Surrogate-model predictions

We ran ML-estimated HSE06 on the C_Ga-N_i pair in zinc-blende GaAs and found that its pair binding energy (C_Ga(+1) + N_i(0) → C_Ga–N_i(+1)) is 1.13 eV.